Task: estimate the ML-r2SCAN, quasi-harmonic to first order result for Ca2 Hf1 P3 Pt7 (I-4m2).
Answer: direction-averaged linear expansion coefficient α<sub>L</sub>(300 K) computed with the r2SCAN functional 9.9 10⁻⁶/K

Q: What does ML-r2SCAN, quasi-harmonic to first order give for Ge1 O4 Pd1 (P2/m)?
A: The direction-averaged linear expansion coefficient α<sub>L</sub>(300 K) computed with the r2SCAN functional is 6.0 10⁻⁶/K.

Task: estimate the ML-r2SCAN+rVV10 result for Y6Mn5Zn6Te12Se8 (R-3m).
Answer: average linear thermal expansivity at T = 300 K 9.3 10⁻⁶/K

Task: estimate the ML-r2SCAN, quasi-harmonic to first order result for Ge1 N4 Rh2 Zn1 (I-42m).
Answer: direction-averaged linear expansion coefficient α<sub>L</sub>(300 K) computed with the r2SCAN functional 4.3 10⁻⁶/K